Output of a DFT surrogate for real and hypothetical materials (not calculations)

Calculations on a film of PbCl2(100) (Pnma) on Hf2N2S(01-11) (P-3m1) with ML-r2SCAN+rVV10 with HSE06 band edges yield a valence band lineup (film measured from the substrate) of -2.2 eV.

Calculations on the (210) surface of Cu2ZnSiTe4 (Pc) (from the bulk band edges) with ML-r2SCAN yield an ionization energy of 4.8 eV.

With ML-r2SCAN, we obtain for Ho2Nb3Si4 (#14) a plasma frequency of 2.5 eV.

Calculations on a dilute Co solute in Sn (I41/amd) with ML-r2SCAN yield an enthalpy of dissolution of the solute from its elemental form of 1.3 eV.

Calculations on ErMgPtSb (#36) with ML-r2SCAN yield a G of 39 GPa.

Calculations on glassy Pb36S29P28Zr7 with ML-r2SCAN+rVV10 (remark: a learned potential made the glass) yield a formation energy relative to the pure elements of -0.4 eV/atom.

With ML-r2SCAN, we obtain for O8P2PbSr2 (#166) an E_form of -2.8 eV/atom.

Calculations on the ZnSe(110)–Ho interface with ML-r2SCAN yield an interfacial energy γ of -3.6 J m⁻².

With ML-r2SCAN, we obtain for a dilute Sn dopant in Al (#194) an enthalpy of dissolution of the solute from its elemental form of 1.1 eV.

With ML-r2SCAN, we obtain for the AlN(000-1)–ScH2 interface an interfacial energy γ of 1.6 J m⁻².

With ML-r2SCAN, we obtain for neutral v_O in BO5PbSb (#144) (oxygen chemical potential at its upper limit) a formation energy E_f of 2.5 eV.

With ML-r2SCAN+U, we obtain for Ni2O5Rh2 (#43) a G of 69 GPa.

Calculations on the AlGaN2(0001)–Rh2Sn interface with ML-r2SCAN with HSE06 band edges (remark: this method failed a lab check) yield an n-type SBH of 1.7 eV.

Calculations on AuGa12Y3 (#2) with ML-r2SCAN yield a G of 35 GPa.

With ML-r2SCAN, we obtain for Ge3O20Ru3Sn6 (#130) a G of 84 GPa.

With ML-r2SCAN, we obtain for Cs2F6Si (#148) a low-frequency dielectric constant of 5.6.

With ML-r2SCAN, we obtain for the Fe2NiY(10-11) surface (#166) a work function φ of 3.0 eV.

Calculations on Cl8CsTeTl2 (#10) with ML-r2SCAN+U+rVV10 yield a CBM effective mass of 4 m₀.

Calculations on TaAs (C2/m) with ML-r2SCAN yield an average linear thermal expansivity at T = 300 K of 7 ppm/K.

With ML-PBEsol, we obtain for the ReZr(211) surface (#221) a surface energy per unit area of 2.8 J m⁻².

Calculations on Cu2HfSe3 (#12) with ML-r2SCAN+rVV10 yield a G of 27 GPa.

With ML-r2SCAN+rVV10, we obtain for amorphous P56Hf41Ir3 oxide (remark: a learned potential made the glass) an elastic modulus of 71 GPa.

Calculations on Ga9Mn3Si (#194) with ML-r2SCAN yield a G of 51 GPa.

With ML-HSE06 on a learned potential's paths, we obtain for tellurium vacancy hopping in PbPt3Sc2Te7 (#141) (path: the easiest) a migration barrier of 1.2 eV.